Surrogate-model predictions

1. Fm-3m Al(110) on P-6m2 WC(10-10): ML-r2SCAN+rVV10 ideal work of separation 3.3 J/m2
2. NbO(100) (Pm-3m)/PdTe2(0001) (P-3m1) interface: ML-r2SCAN+rVV10 ideal work of separation 2.21 J/m2
3. Fd-3m YPt2(111) on Pm-3m TbHg(111): ML-r2SCAN+rVV10 ideal work of separation 3.75 J/m2
4. Nb2AlC(10-10) (P63/mmc)/W(100) (Im-3m) interface: ML-r2SCAN+rVV10 ideal work of separation 3.16 J/m2
5. VTc(110) (Pm-3m)/Na(100) (Im-3m) interface: ML-r2SCAN+rVV10 ideal work of separation 1.31 J/m2
6. Im-3m Fe(100) on Pnnm InS(100): ML-r2SCAN+rVV10 (remark: this method failed a lab check: work of separation) ideal work of separation 2.14 J/m2
7. Cs2P3(111) (Fmmm)/Mg2Ge(110) (Fm-3m) interface: ML-r2SCAN+rVV10 ideal work of separation 0.47 J/m2
8. TaN(100) (Fm-3m)/FeS2(100) (Pa-3) interface: ML-r2SCAN+rVV10 (remark: this method failed a lab check: work of separation) ideal work of separation 1.51 J/m2
9. Fm-3m Au(111) on Fd-3m Fe3O4(100): ML-r2SCAN+rVV10 ideal work of separation 1.59 J/m2
10. InP(111)A (F-43m)/BeTe(111)A (F-43m) interface: ML-r2SCAN+rVV10 ideal work of separation 1.29 J/m2
11. MgO(100) (Fm-3m)/KNbO3(100) (Amm2) interface: ML-r2SCAN+rVV10 ideal work of separation 0.39 J/m2
12. HoTl(100) (Pm-3m)/CoSn2(110) (I4/mcm) interface: ML-r2SCAN+rVV10 ideal work of separation 2.82 J/m2